Within ML-r2SCAN, the neutral V_Fe defect in tetragonal As2 Ba1 Fe2 (I4/mmm) (Fe-rich conditions) is found to have an E_f of 0.69 eV. Within an ML model of a dielectric-dependent hybrid+SOC, the junction between LaAl0.25Sc0.75O3 and KNbO3, (001) orientation, at the in-plane lattice constant of SrZr0.5Hf0.5O3 (remark: this method failed a lab check) is found to have a CBO (second layer − the first layer) of -3.16 eV. Within ML-r2SCAN+rVV10, a film of Tl(0001) on W-terminated WC(0001) (tungsten carbide type) (remark: this method failed a lab check) is found to have a separation work of 2.06 J m-2. monoclinic Bi2 O4 Sr1 (P21/c) was studied in ML-r2SCAN+rVV10, where its shear modulus μ equals 23.4 GPa.